P-3m1 SrMg2Bi2(0001) on P63/mmc MoSe2(0001), fit 2 was studied in ML-r²SCAN+rVV10 with HSE06 band edges, where its VBO (film relative to the substrate) equals 1.53 eV.

Within ML-r²SCANh, TaSbO4 in Pna21 is found to have a static k value of 50.7.

Within ML-r²SCAN+rVV10, the (01-15) surface plane of Sc₄GeTe₄ in R-3m, rhombohedral is found to have a γ_surf of 0.57 J m-2.

The (102) surface of ZnTiN2 in I-42d was studied in ML-r2SCAN, where its γ_surf equals 1.94 J m-2.

The (0001) surface of NiPt7 in P-6m2 was studied in ML-r2SCAN, where its r²SCAN ΔE_ads(H) equals -0.60 eV.

CaMnMo₂O₈ in I-4m2, tetragonal was studied in ML-r²SCAN+U and PBEsol+U, where its ion-clamped dielectric constant equals 3.86.

Within ML-r2SCAN, InSnMo₄N₆ in I4/m, tetragonal (remark: without LO-TO splitting) is found to have a highest Γ-point phonon frequency of 687 1/cm.

Ti2Tl2Se6S3 in P21 (at 300 K) was studied in ML-r²SCAN+rVV10, where its isotopically pure κph equals 0.47 W m-1 K-1.

Within an ML model of the study of a defect (r²SCAN+rVV10, against HSE06's band edges, with one trapped carrier's self-interaction removed), interstitial H in Na2Ti2PoC2O10 in P4/nmm (remark: further charges may be stable) is found to have an E_f(defect) at EF = (EV + EC)/2 for the most favorable chemical potentials of 0.55 eV.

Within ML-r²SCAN+rVV10 with HSE06 band edges, a P2₁/c La₂Si₂O₇(100)/P-4m2 Ga₂AsP(112) [zincblende (110)] junction is found to have a VBO (film relative to the substrate) of -2.81 eV.

The (107) surface of Ti2W3V5Re4 in P4/mmm was studied in ML-PBEsol, where its γ_surf equals 3.42 J m-2.

the PbZrₓHf₁₋ₓO₃ (x = 0.5)/KTaO₃ heterojunction, pseudomorphic on BaZrO₃(001) was studied in an ML model of a dielectric-dependent hybrid + spin-orbit coupling (remark: this method failed a lab check), where its VBO (first layer relative to the second layer) equals 0.53 eV.